Predictions of a model fitted to DFT for real and hypothetical materials:

ML-r2SCAN gives the Rh–Ti exchange defect in cubic RhTi3 (space group Pm-3m) (charge: 0) a total energy change on exchanging the positions of two nearby atoms of 0.87 eV.
ML-r2SCAN+U gives the Mn–F exchange defect in monoclinic MnBe2F6 (space group C2/c) (charge: 0) a total energy change on exchanging the positions of two nearby atoms of 5.90 eV.
ML-r2SCAN predicts that the P–Sr exchange defect in monoclinic SrScP2O8 (space group Cm) (charge: 0) has a total energy change on exchanging the positions of two nearby atoms of 6.28 eV.
ML-r2SCAN+rVV10 predicts that the Au–Zn exchange defect in tetragonal Au2ZnBa (space group I4/mmm) (charge: 0) has a total energy change on exchanging the positions of two nearby atoms of 0.30 eV.
ML-r2SCAN gives Si and Ru on each other's sites in RuSi2 (space group P63/mmc) (charge: 0) a total energy change on exchanging the positions of two nearby atoms of 2.60 eV.
ML-r2SCAN predicts that the O–S exchange defect in trigonal lanthanum oxysulfide (space group P31m) (charge: 0) has a total energy change on exchanging the positions of two nearby atoms of 2.66 eV.
ML-r2SCAN predicts that Sr and Ni on each other's sites in Ni2Sr3 (space group P-3m1) (charge: 0) has a total energy change on exchanging the positions of two nearby atoms of 2.76 eV.
ML-r2SCAN predicts that the Ba–Cd exchange defect in monoclinic Pd3CdBa2O6 (space group P2_1) (charge: 0) has a total energy change on exchanging the positions of two nearby atoms of 1.76 eV.
ML-r2SCAN predicts that Ge and Zr on each other's sites in Ba4Zr3GeO12 (space group I4/mmm) (charge: 0) has a total energy change on exchanging the positions of two nearby atoms of 0.98 eV.
ML-r2SCAN gives the O–Te exchange defect in monoclinic SnTe2O6 (space group P2_1/c) (charge: 0) a total energy change on exchanging the positions of two nearby atoms of 7.17 eV.
ML-r2SCAN gives the Mg–In exchange defect in orthorhombic In2Mg2O5 (space group Pna2_1) (charge: 0) a total energy change on exchanging the positions of two nearby atoms of 0.42 eV.
ML-r2SCAN gives the Pt–Si exchange defect in tetragonal Zr5Si4Pt (space group P4/mmm) (charge: 0) a total energy change on exchanging the positions of two nearby atoms of 0.59 eV.
ML-r2SCAN gives Li and Al on each other's sites in Li3SrAlO4 (space group P-1) (charge: 0) a total energy change on exchanging the positions of two nearby atoms of 1.57 eV.
ML-r2SCAN+rVV10 gives Zn and Hg on each other's sites in HgZnTe2 (space group P-4m2) (charge: 0) a total energy change on exchanging the positions of two nearby atoms of 0.00 eV.
ML-r2SCAN gives Ga and Ru on each other's sites in YRuGa2 (space group Pnma) (charge: 0) a total energy change on exchanging the positions of two nearby atoms of 1.43 eV.
ML-r2SCAN+U gives the Co–Ti exchange defect in ilmenite cobalt titanate (charge: 0) a total energy change on exchanging the positions of two nearby atoms of 1.26 eV.
ML-r2SCAN predicts that the Ni–Ta exchange defect in tetragonal Ni9TaY2 (space group P4/mmm) (charge: 0) has a total energy change on exchanging the positions of two nearby atoms of 1.39 eV.
ML-r2SCAN gives Ge and Co on each other's sites in Co2FeGe (space group Cmcm) (charge: 0) a total energy change on exchanging the positions of two nearby atoms of 1.51 eV.
ML-r2SCAN gives Cl and O on each other's sites in Sm(SeO3)Cl (space group P21/m) (charge: 0) a total energy change on exchanging the positions of two nearby atoms of 2.82 eV.
ML-r2SCAN+U predicts that the P–Ni exchange defect in monoclinic nickel(III) phosphate (space group P2_1/c) (charge: 0) has a total energy change on exchanging the positions of two nearby atoms of 3.15 eV.
ML-r2SCAN gives the Ni–Si exchange defect in orthorhombic Ni2BaSi2 (space group Cmcm) (charge: 0) a total energy change on exchanging the positions of two nearby atoms of 2.44 eV.
ML-r2SCAN predicts that the V–Fe exchange defect in hexagonal Fe2VMnSr2 (space group P6_3mc) (charge: 0) has a total energy change on exchanging the positions of two nearby atoms of 0.39 eV.
ML-r2SCAN+rVV10 predicts that Au and As on each other's sites in CaAuAs (space group P63/mmc) (charge: 0) has a total energy change on exchanging the positions of two nearby atoms of 1.82 eV.
ML-r2SCAN predicts that the Y–Lu exchange defect in rhombohedral SnMgYLuO6 (space group R3) (charge: 0) has a total energy change on exchanging the positions of two nearby atoms of 0.02 eV.